Surrogate-model predictions

Crystal, Theory, Remark, Work of separation W_sep [J m⁻²]
Hf2S(0001) on PdSi(101), ML-predicted r2SCAN+rVV10, -, 4
PtIn2(111) on PrH2(110), ML-predicted r2SCAN+rVV10, -, 1.5
HfGe2(010) on CaMoO4(101), ML-predicted r2SCAN+rVV10, this method failed a lab check: work of separation, 0.9
CoB(110) on CsPbCl3(100), ML-predicted r2SCAN+rVV10, this method failed a lab check: work of separation, 1
YbHg(100) on NdTe(100), ML-predicted r2SCAN+rVV10, -, 1.3
rhombohedral LaAlO3(11-20) on LiB3O5(100), ML-predicted r2SCAN+rVV10, -, 1.8
Fm-3m CeO2(111) on Pnnm RuSb2(010), ML-predicted r2SCAN+rVV10, -, 0.6
Fm-3m RbI(100) on P-3m1 MgI2(0001), ML-predicted r2SCAN+rVV10, -, 0.2
CuAlS2(110) on CsAu(110), ML-predicted r2SCAN+rVV10, -, 0.8
NbB2(0001) on SrCl2(111), ML-predicted r2SCAN+rVV10, this method failed a lab check: work of separation, 0.7
Cmc21 MoP2(010) on Pnma Cr3C(001), ML-predicted r2SCAN+rVV10, -, 5.1
NiCl2(0001) on 4H SiC(0001)A, ML-predicted r2SCAN+rVV10, -, 0.4
PtCoO2(11-20) on PdHg(110), ML-predicted r2SCAN+rVV10, -, 1.8
Te(10-10) on Hf2N2S(01-11), ML-predicted r2SCAN+rVV10, -, 0.4
AgInS2(101) on CsBr(110), ML-predicted r2SCAN+rVV10, -, 0.4
LaTe(100) on AlP(110), ML-predicted r2SCAN+rVV10, this method failed a lab check: work of separation, 0.8